Estimated by a model fitted to DFT

| Crystal | Symmetry | System | Method | Remark | Result |
|---|---|---|---|---|---|
| β-Ga2O3 | - | complex of a Sn atom occupying a Ga lattice site and a Si atom occupying an O lattice site | ML-predicted hybrid DFT (HSE06) | - | association energy for neutral defects (energy cost of separating the pair) 1.35 eV |
| α-quartz SiO2 | P3221, no. 154 | complex of an interstitial Li atom and an As atom occupying a Si lattice site | ML-predicted hybrid DFT (HSE06) | - | association energy for As_Si^+1 + Li_i^+1 ⇌ (As_Si–Li_i)^+2 (energy cost of separating the pair) -1.31 eV |
| wurtzite AlN | P63mc, no. 186 | complex of a W atom occupying an Al lattice site and an Al-on-N antisite defect | ML-predicted hybrid DFT (HSE06) | shallow levels aren't counted | (+4/+3) transition level below the conduction band 4.42 eV |
| wurtzite BeO | P63mc | vacancy of O next to interstitial Na | ML-hybrid DFT (HSE06) | shallow levels aren't counted | (+1/0) donor level above the valence band 6.7 eV |
| cubic diamond (C) | - | complex of an interstitial Cl atom and a P substitutional | ML-hybrid DFT (HSE06) | - | association energy for P_C^0 + Cl_i^-1 ⇌ (P_C–Cl_i)^-1 (energy cost of separating the pair) 1.58 eV |
| 4H-SiC | P63mc | Ag on C's site next to a vacancy of C | surrogate hybrid DFT (HSE06) | - | association energy for E_F = E_v + E_g/2 (energy cost of separating the pair) 3.63 eV |
| zinc-blende SiGe | - | complex of a Co atom occupying a Si lattice site and a Br atom occupying a Ge lattice site, ordered alloy phase | surrogate hybrid DFT (HSE06) | - | association energy for neutral defects (energy cost of separating the pair) 1.63 eV |
| wurtzite GaN | P63mc, no. 186 | complex of a Ta atom occupying a Ga lattice site and a Sr atom occupying a Ga lattice site | ML-estimated hybrid DFT (HSE06) | shallow levels aren't counted | (+1/0) donor level above the valence band 3 eV |
| ZrSiO4 | I41/amd | Ti on Zr's site next to Zn on Zr's site | estimated hybrid DFT (HSE06) | - | association energy for Ti_Zr^0 + Zn_Zr^+1 ⇌ (Ti_Zr–Zn_Zr)^+1 (energy cost of separating the pair) 0.19 eV |
| ZrO2 | P42/nmc | Te migration by the interstitial mechanism, tetragonal, charge +2 | ML-estimated DFT (r2SCAN) | - | migration barrier 1.5 eV |
| ZB GaAs | - | complex of interstitial As and a La atom occupying a Ga lattice site | surrogate hybrid DFT (HSE06) | - | association energy for La_Ga^0 + As_i^0 ⇌ (La_Ga–As_i)^0 (energy cost of separating the pair) 0.25 eV |
| ZnS | F-43m | Al migration by the vacancy mechanism, zinc-blende, on Zn's site, paired with a vacancy of Zn, charge -1 | ML-predicted hybrid DFT (HSE06) | - | migration barrier 1.63 eV |
| A-type La2O3 | - | complex of a Ca atom occupying a La lattice site and an Al atom occupying a La lattice site | ML-predicted hybrid DFT (HSE06) | - | association energy for n-type limit, E_F = E_c (energy cost of separating the pair) -0.36 eV |
| rutile SnO2 | P42/mnm | Ge on Sn's site next to Si on Sn's site | ML-estimated hybrid DFT (HSE06) | shallow levels aren't counted | (+2/+1) double donor level above the valence band 0.1 eV |
| InGaZnO4 | P2/m | Fe on Zn's site next to P on O's site, an ordered alloy | surrogate hybrid DFT (HSE06) | - | association energy for Fe_Zn^+1 + P_O^-1 ⇌ (Fe_Zn–P_O)^0 (energy cost of separating the pair) 0.92 eV |
| MgO | Fm-3m | Ni on Mg's site next to interstitial Be | ML-predicted hybrid DFT (HSE06) | shallow levels aren't counted | (+1/0) donor level above the valence band 5 eV |
| rhombohedral AlLaO3 | R-3c, no. 167 | complex of a W atom occupying a La lattice site and a P atom occupying a La lattice site | ML-hybrid DFT (HSE06) | shallow levels aren't counted | (−3/−4) transition level above the valence band 5.14 eV |
| baddeleyite-type HfO2 | - | complex of an interstitial K atom and a Sn atom occupying a Hf lattice site | ML-hybrid DFT (HSE06) | - | association energy for Sn_Hf^0 + K_i^+1 ⇌ (Sn_Hf–K_i)^+1 (energy cost of separating the pair) 0.22 eV |
| alpha-quartz GeO2 | P3121, no. 152 | complex of a Na atom occupying a Ge lattice site and a Fe atom occupying a Ge lattice site | ML-hybrid DFT (HSE06) | - | association energy for neutral defects (energy cost of separating the pair) 1.62 eV |
| bixbyite In2O3 | Ia-3 | Sr on In's site next to Zn on In's site | ML-estimated hybrid DFT (HSE06) | shallow levels aren't counted | (0/−1) acceptor level above the valence band 1.26 eV |
| zinc-blende CdTe | F-43m, no. 216 | complex of an interstitial F atom and a Sn atom occupying a Cd lattice site | ML-hybrid DFT (HSE06) | - | association energy for Sn_Cd^+2 + F_i^-1 ⇌ (Sn_Cd–F_i)^+1 (energy cost of separating the pair) 0.78 eV |
| sinoite (Si2N2O) | - | complex of a Sb atom occupying a Si lattice site and an As atom occupying an O lattice site | ML-hybrid DFT (HSE06) | - | association energy for As_O^-1 + Sb_Si^+1 ⇌ (As_O–Sb_Si)^0 (energy cost of separating the pair) 1.85 eV |
| zinc-blende GaSb | F-43m, no. 216 | migration of the Ge interstitial, charge state 0 | surrogate DFT (r2SCAN) | - | migration barrier 0.59 eV |
| cubic CaF2 | Fm-3m, no. 225 | complex of a Sr atom occupying a Ca lattice site and a P atom occupying a Ca lattice site | ML-predicted hybrid DFT (HSE06) | - | association energy for P_Ca^-3 + Sr_Ca^0 ⇌ (P_Ca–Sr_Ca)^-3 (energy cost of separating the pair) 0.38 eV |